Machine-learning estimates, not calculations

According to ML-predicted HSE06, P occupying one Hf site with a single Be atom replacing Hf as its nearest neighbour in HfO2 in Pca21 (remark: shallow levels aren't counted) has a transition level above valence band (+2/+1) of 0.75 eV.

At the ML-estimated HSE06 level, P on the Si site paired with a Na atom at an interstitial site in α-quartz SiO2 (remark: shallow levels aren't counted) shows a transition level above valence band (0/-2) of 7.5 eV.

According to ML-estimated HSE06, sodium substituting for aluminum next to interstitial sodium in alpha-Al2O3 in R-3c (remark: shallow levels aren't counted) has a transition level above valence band (+2/+1) of 0.32 eV.

At the ML-HSE06 level, F on C's site next to Pt on C's site in 4H-SiC (remark: shallow levels aren't counted) shows a 0/-1 level relative to the VBM of 2.42 eV.